Estimates for ideal, clean interfaces

formula, method, remark, result
GaAs(111)B on a trigonal La2O3(01-11) substrate, estimated r2SCAN+rVV10, -, work of interfacial separation 0.98 J m-2
Hf(0001) on top of layered boron nitride-type BN(0001), estimated r2SCAN+rVV10, this method failed its lab check, work of separation (WoS) 0.43 J m-2
Fm-3m Pt(111) on P-3m1 SnS2(0001), estimated r2SCAN+rVV10, this method failed a lab check: work of separation, work of interfacial separation 1.13 J m-2
cubic ZrO2(111) on a Ba3P2O8(0001) substrate, estimated r2SCAN+rVV10, -, work of interfacial separation 0.52 J m-2
K2UO4(001) on a TiO2(100) [P42/mnm] substrate, estimated r2SCAN+rVV10, -, work of interfacial separation 0.44 J m-2
Im-3m Mo(100) on Pm-3n Mo3Ga(100), estimated r2SCAN+rVV10, -, work of interfacial separation 5.1 J m-2
CaTiO3(010) on a Sr2ZnN2(001) substrate, estimated r2SCAN+rVV10, -, work of interfacial separation 3.04 J m-2
Au(001) on top of layered boron nitride-type BN(0001), estimated r2SCAN+rVV10, this method failed its lab check, work of separation (WoS) 0.48 J m-2
Pt3Si(11-1) on a Zr2InN(0001) substrate, estimated r2SCAN+rVV10, -, work of interfacial separation 5.34 J m-2
Pd(111) on top of GaPO4(01−12), estimated r2SCAN+rVV10, this method failed a lab check: a work of adhesion's change between two substrates, work of separation (WoS) 1.01 J m-2
TbTe(100) on a LaRh(001) substrate, estimated r2SCAN+rVV10, -, work of interfacial separation 1.22 J m-2
Ir4Si5(001) on a TlF3(010) substrate, estimated r2SCAN+rVV10, this method failed a lab check: work of separation, work of interfacial separation 3.52 J m-2
Co(0001) on top of MoO2(−101), estimated r2SCAN+rVV10, "this method has passed no lab check, and failed one on pairs that react", work of separation (WoS) 1.96 J m-2
NiMnSb(110) on a Sn(100) substrate, estimated r2SCAN+rVV10, -, work of interfacial separation 1.49 J m-2
InGaN2(010) [wurtzite (10-10)] on a SnO(001) substrate, estimated r2SCAN+rVV10, -, work of interfacial separation 0.98 J m-2
Cu(111) on a Pd5B2(201) substrate, estimated r2SCAN+rVV10, -, work of interfacial separation 3.19 J m-2